Source of all values: a machine-learned model estimating the named method's output, not calculations or measurements. Some random noise has been added.

Property: E_bind for neutral pair from neutral constituents (positive means attraction); system: the B_Ge–O_i pair in zinc blende Si0.5Ge0.5 (F-43m, #216, alloy in an ordered configuration); ML-estimated HSE06 value: about 0.8 eV.
Note on the Zr–H complex (Zr(i)–H(Ge)) in diamond-cubic germanium (Fd-3m): binding energy (positive if they attract) (between neutral defects) with ML-estimated HSE06 is about 2.21 eV.
What does ML-estimated HSE06 give for the complex binding energy (neutral defects, isolated defects minus complex) of the selenium-magnesium pair (Se_Si–Mg_Si) in diamond cubic silicon (Fd-3m)? 2.9 eV.
Result for the Ta<sub>i</sub>-Na<sub>Ge</sub> complex in diamond-cubic germanium, ML-estimated HSE06 level, association energy (neutral defects, positive means attraction): about 2.4 eV.
For the Sr_{Si}–Ta_{i} complex in Si-I, we find the ML-estimated HSE06 binding energy Eb (positive = bound) for neutral pair from neutral constituents to be 2.8 eV.
The value we adopt for the ML-estimated HSE06 binding energy E_b (neutral defects, isolated defects minus complex) of a Zn–As defect pair (Zn_i–As_Ge) in zinc-blende GeSi (F-43m, an ordered alloy) is 0.5 eV.
For the Ta interstitial added to the MgV complex in diamond-cubic Ge (Fd-3m) (remark: all defects neutral), ML-estimated HSE06 gives the interstitial trapping energy as 3.0 eV.
The short answer is that the ML-estimated HSE06 interstitial detachment energy (cost of moving the added interstitial far from the cluster, all species neutral) for the vacancy-centred C4V cluster in diamond cubic Si (Fd-3m) with Fe at an interstitial site attached is 1.6 eV.
In the ML-estimated HSE06 description of Ni at an interstitial site trapped by the vacancy-centred Al2V cluster in Ge (remark: all defects neutral), the interstitial trapping energy is 2.8 eV.
